Estimates, from a fitted model

Table. ML-estimated longitudinal sound velocity [km·s⁻¹].
Ce2NiBi: 3.1
ZrMoFe<sub>0.9</sub>Ge<sub>0.1</sub>: 5.5
Sr<sub>5</sub>Ge<sub>3</sub>Al<sub>4</sub>Cu<sub>3</sub>C<sub>4</sub>: 5.5
PtSbZr [F-43m]: 4.3
Ni<sub>2</sub>Sc<sub>2</sub>SbIn: 5.0
MnSbO: 4.1
Cr<sub>4</sub>InS<sub>2</sub> [Cmcm]: 5.0
Zr<sub>0.1</sub>Ti<sub>4.924</sub>Si<sub>2.44</sub>Al<sub>0.536</sub>: 7.7
Zr1.12Ir0.98Sb0.27Bi0.63: 4.4
Y<sub>3</sub>Sn: 4.3
Cs3Tl2Cl5: 2.4
YbAgAs: 3.7
K<sub>0.2</sub>Cs<sub>0.8</sub>: 1.6
ZrSb<sub>1.65</sub>S<sub>0.35</sub> [P4/nmm]: 4.6
Sm3CuGeS7 [P63]: 4.7
HfSeCl<sub>6</sub>: 2.6
CeGaSn: 4.0
LaMo2: 4.2
La<sub>3</sub>Tb(CoSb)<sub>8</sub>: 4.4
TbSbPt: 4.1
Zr<sub>1.12</sub>Ir<sub>0.931</sub>Sb<sub>0.049</sub>S<sub>0.9</sub>: 4.9
Dy<sub>3</sub>P<sub>2</sub>: 4.4
ZnHgO2: 3.6
Li<sub>0.85</sub>Na<sub>0.15</sub>F: 6.8